Machine-learning estimates, not calculations

Task: estimate the surrogate r2SCAN+rVV10 result for P63/mmc Zr(0001) on I4/mcm Ta2Si(211).
Answer: work per unit area to separate the interface into two free surfaces 4.1 J/m^2